Machine-learning estimates, not calculations

| compound | space group | case | functional | remark | result |
|---|---|---|---|---|---|
| HfZrO4 | Pc | complex of the Sr_Zr substitutional defect and O at an interstitial site at nearest-neighbour separation, an ordered alloy | surrogate HSE06 | - | neutral binding energy 1.43 eV |
| MgO | Fm-3m | Be_Mg-Sc_Mg complex | ML-HSE06 | - | association energy for Be_Mg(0) + Sc_Mg(0) → Be_Mg–Sc_Mg(0) 0.66 eV |
| α-quartz SiO2 | - | Te on O's site next to interstitial Be | surrogate HSE06 | shallow levels aren't counted | ε(+1/0) − E_V 5.06 eV |
| 2H-WSe2 | P63/mmc | complex of an Al_W substitution and aluminum in place of one tungsten atom | ML-estimated HSE06 | - | binding energy (positive if they attract) (Al_W(0) + Al_W(0) → Al_W–Al_W(0)) 0.78 eV |
| In2O3 | Ia-3 | W interstitial with charge +1, bixbyite | ML-r2SCAN | - | hopping barrier for long-range diffusion 1.47 eV |
| polar orthorhombic HfO2 | - | complex of one Mn atom in place of a host Hf atom and Mg substituting for Hf at nearest-neighbour separation | ML-HSE06 | shallow levels aren't counted | transition level above valence band (-3/-4) 3.53 eV |
| wurtzite GaN | - | pair made of a vanadium interstitial and a sulfur substitutional on nitrogen | ML-estimated HSE06 hybrid DFT | shallow levels aren't counted | charge-state transition level (+2/+3) referenced to the VBM 1.48 eV |
| silicon | - | Pd on the Si site beside substitutional Al on the Si sublattice | estimated HSE06 | - | binding energy (positive if they attract) (Fermi level at the conduction band's bottom) 0.29 eV |
| h-BN | P63/mmc | interstitial B next to interstitial vanadium (V, which isn't a vacancy) | surrogate HSE06 | shallow levels aren't counted | transition level above valence band (+1/0) 2.98 eV |
| zircon, ZrSiO4 | - | C_O-Cl_O pair | estimated HSE06 | - | binding energy (positive if they attract) (C_O(0) + Cl_O(+1) → C_O–Cl_O(+1)) 0.71 eV |
| sphalerite ZnTe | - | Fe on Zn's site next to a vacancy of Zn | ML-predicted HSE06 | - | E_B (neutral) 0.31 eV |
| TiO2 | - | Ge atom at an interstitial site in the 0 charge state, rutile | ML-predicted HSE06 | - | rate-limiting migration barrier 0.83 eV |
| beta-Si3N4 | P63/m | 1NN complex of a single Sn atom replacing Si with Sn on the Si sublattice | estimated HSE06 | shallow levels aren't counted | transition level above valence band (-2/-4) 4.98 eV |
| fluorite CaF2 | - | Se substituting for F paired with Sn in place of one Ca atom | ML-HSE06 | - | fixed-charge binding energy for Se_F(+1) + Sn_Ca(+2) → Se_F–Sn_Ca(+3) -0.01 eV |
| argutite (GeO2) | - | Si_Ge-Li_i complex | estimated HSE06 | - | E_B (neutral) 0.08 eV |
| 2H-WS2 | P63/mmc | Li_W-O_S complex | ML-estimated HSE06 | shallow levels aren't counted | E(-1/-2) − E_VBM 0.77 eV |